Estimated by a model fitted to DFT

| Crystal | Space group | Case | Functional | Remark | Result |
|---|---|---|---|---|---|
| silicon | - | Cu_i-Sb_Si complex | ML-HSE06 | - | binding energy (positive if they attract) (between neutral defects) 0.25 eV |
| diamond-cubic carbon | Fd-3m | interstitial Cr diffusion, charge state 0 | ML-predicted r2SCAN | - | migration barrier 2.38 eV |
| romarchite (tin monoxide) | - | C_i-Ga_Sn complex | ML-HSE06 | - | binding energy (positive if they attract) (Ga_Sn(-1) + C_i(+2) → Ga_Sn–C_i(+1)) 1.22 eV |
| baddeleyite-type hafnium oxide | - | Co_i-Na_Hf complex | ML-predicted HSE06 | - | binding energy (positive if they attract) (Na_Hf(-3) + Co_i(0) → Na_Hf–Co_i(-3)) 0.72 eV |
| cubic scandium oxide | Ia-3 | V_O-Ca_Sc complex | ML-predicted HSE06 | shallow levels aren't counted | transition level below conduction band (+1/0) 1.89 eV |
| zinc-blende ZnS | F-43m | Ga on Zn's site next to Se on S's site | ML-predicted HSE06 | - | binding energy (positive if they attract) (Ga_Zn(-1) + Se_S(0) → Ga_Zn–Se_S(-1)) 0.29 eV |
| zinc-blende InP | F-43m | As on In's site next to Cd on In's site | ML-predicted HSE06 | - | binding energy (positive if they attract) (As_In(+2) + Cd_In(-1) → As_In–Cd_In(+1)) 0.65 eV |
| bixbyite yttrium oxide | Ia-3 | interstitial Cl diffusion, charge state +1 | surrogate r2SCAN | - | migration barrier 1.61 eV |